Estimated by a model fitted to DFT

[ML-predicted HSE06] sinoite (Si2N2O), Ti-on-Si substitution paired with an interstitial Cr atom at nearest-neighbour distance (remark: shallow levels aren't counted): thermodynamic charge transition level (-1/-2) from the valence band = 6.08 eV
[ML-estimated HSE06] beta-Si3N4 (space group P63/m), complex of Se replacing a N atom and a vacancy on the N site (remark: shallow levels aren't counted): thermodynamic -1/-2 level above the valence band = 4.59 eV
[ML-predicted HSE06] monoclinic HfO2 (space group P21/c), N atom at an interstitial site beside Lu on the Hf site (remark: shallow levels aren't counted): -1/-2 thermodynamic level (from VBM) = 2.87 eV
[ML-predicted HSE06] Hf0.5Zr0.5O2 in hafnia's polar orthorhombic form, with Hf and Zr in alternate (001) planes, complex of As replacing a Zr atom and a Ti atom occupying a Hf site (remark: shallow levels aren't counted): transition level above valence band (+2/+1) = 0.51 eV